# Predictions of a model fitted to DFT (not first-principles results)

Calculations on amorphous Si88Al12 oxynitride with 57% N with ML-r2SCAN with HSE06's shift (remark: a learned potential made the glass; this method failed a lab check) yield an estimated Tauc gap of 5.08 eV.
Calculations on non-crystalline Ti-Zr-Ba-O (cation ratio Ti:Zr:Ba = 58:27:15) with ML-r2SCAN with HSE06's shift (remark: a learned potential made the glass; this method failed a lab check) yield an estimated Tauc gap of 4.32 eV.
With ML-r2SCAN with HSE06's shift, we obtain for amorphous Bi oxynitride with 37% N (remark: a learned potential made the glass; this method failed a lab check) an estimated Tauc gap of 2.14 eV.
With ML-r2SCAN with HSE06's shift, we obtain for non-crystalline Te-Sc-Hf-Si-O (cation ratio Te:Sc:Hf:Si = 61:21:13:5) (remark: a learned potential made the glass; this method failed a lab check) an estimated Tauc gap of 3.81 eV.
Calculations on non-crystalline germanium-antimony-tellurium-selenium (21 at.% Ge, 23 at.% Sb, 30 at.% Te and 26 at.% Se) with ML-r2SCAN with HSE06's shift (remark: a learned potential made the glass; this method failed a lab check) yield an estimated Tauc gap of 0.76 eV.
With ML-r2SCAN with HSE06's shift, we obtain for non-crystalline tungsten-germanium-sulfur (27 at.% W, 30 at.% Ge and 43 at.% S) (remark: a learned potential made the glass; this method failed a lab check) an estimated Tauc gap of 1.71 eV.
With ML-r2SCAN with HSE06's shift, we obtain for amorphous Zr64Si36 oxynitride with 28% N (remark: a learned potential made the glass; this method failed a lab check) an estimated Tauc gap of 3.78 eV.
With ML-r2SCAN with HSE06's shift, we obtain for non-crystalline Hf₂₁.₄La₁₄.₉O₆₀.₅N₃.₂ (remark: a learned potential made the glass; this method failed a lab check) an estimated Tauc gap of 4.53 eV.